# Learned estimates of DFT results for real and hypothetical materials

formula & symmetry & system & functional & remark & result \\
\hline
Ta$_2$NiRhSn$_2$ & #122 & - & ML-r2SCAN & - & vibrational free energy (1000 K) -401 meV/atom \\
Ca2InAlSe5 & Cmc21 & at 300 K & ML-r²SCAN+rVV10 & - & tunnelling percent of conductivity 25 \\
a-Al$_{15.8}$Si$_{11.2}$Hf$_9$O$_{64}$ & - & - & ML-r²SCAN+rVV10 & a learned potential made the glass & mean coordination of the cations 4.8 \\
I4/mmm Cs2HgO2(001) on Pm-3m SrTiO3(100) & - & - & ML-r²SCAN+rVV10 & - & shortest distance across 2.2 Å \\
Ba4NiPt3 & Pmm2 & - & ML-r2SCAN & - & elastic constant (C66) 20 GPa \\
K$_4$CeAc$_3$S$_8$ & #166 & - & ML-HSE06 & - & predicted band gap with spin-orbit coupling 3.0 eV \\
Sm$_2$PdSi$_2$ & #12 & - & ML-r2SCAN & - & Young's modulus 134 GPa \\
NaAlO$_2$ & #166 & - & ML-r²SCAN shifted to the HSE06 gap & - & refractive index at 589 nm (along c) 1.6 \\
Ca$_2$CrNb$_2$O$_8$ & #15 & - & ML-r²SCAN+U & - & bulk over shear modulus 3.0 \\
CaSe$_2$O$_6$F$_2$ & #147 & - & ML-r²SCAN+rVV10 & - & volume 16 Å³ per atom \\
Al2Ti2TaNbO12 & Cm & - & ML-r2SCAN & - & predicted least direct gap slope with log volume -1.1 eV \\
AlZnGa$_{12}$Ru$_{10}$ & #8 & - & ML-r2SCAN & - & states at Fermi level 0.31 per eV per atom \\
La$_6$Co$_2$Ir & #162 & - & ML-r²SCAN+rVV10 & - & rms Fermi velocity 3.7 ×10⁵ m/s \\
Sr3Pt4Au2 & P-43m & - & ML-r2SCAN & - & unscreened plasma energy of free electrons 2.7 eV \\
CaBiFeMoO$_6$ & #1 & - & ML-r²SCAN+U and HSE06 & - & largest longitudinal e 2.2 C/m² \\
RhInBi & #69 & - & ML-r2SCAN & - & elastic constant (C11) 154 GPa \\
CaCuGe2Se6 & C2/c & - & ML-r2SCAN & - & distance to the next valence band of its spin 0.01 eV \\
TlCdBSe$_3$ & #9 & - & ML-r²SCAN+rVV10 & - & predicted least direct gap 2.2 eV \\
LaSr$_4$As$_3$ & #123 & - & ML-r2SCAN & - & reflectance (633 nm) 26 % \\
MgMnSi$_2$O$_6$ & #15 & - & ML-r²SCAN+U & - & log moment slope with log volume 0.0 \\
Rh$_2$ZrIn & #63 & - & ML-r2SCAN & - & reflectance (550 nm) 47 % \\
(100)-oriented TiRhSb surface & #216 & - & ML-r2SCAN & - & filled surface states above valence top 0.32 eV \\
CsV$_3$Ge$_6$As$_{12}$ & #189 & - & ML-r2SCAN & - & magnetisation 0.01 T \\
LiMnPaO$_4$ & #74 & - & ML-r²SCAN+rVV10 & - & formation energy with spin-orbit coupling -3.0 eV/atom \\